| Compound | Symmetry | Case | Functional | Result |
|---|---|---|---|---|
| Li4RbBr5 | No. 71 | - | ML-r2SCAN+rVV10 shifted to the HSE06 gap | onset of direct absorption at 10 per μm 6.75 eV |
| Ce6Ge2AsTe3 | No. 12 | - | ML-DFT-r2SCAN | estimated band gap with spin-orbit coupling 0.00 eV |
| Ba3Ga2WO9 | P-3m1 | at 300 K | ML-DFT-r2SCAN | four phonon percent of heat carrying phonons scattering 6.0 |
| CaLaCu2O4 | No. 139 | - | ML-DFT-r2SCAN | mean phonon frequency 269 cm-1 |
| Ra2NaInO4 | No. 123 | - | ML-DFT-r2SCAN | estimated least direct gap 2.41 eV |
| Zr10PtSn7 | No. 162 | - | ML-DFT-r2SCAN | states at Fermi level with spin-orbit coupling 0.612 per eV per atom |
| Sr4SbPO | No. 107 | - | ML-DFT-r2SCAN | largest longitudinal d 8.3 pC/N |
| CsNpO3 | Pm-3m | - | ML-r2SCAN+U | hydrostatic bulk modulus 127 GPa |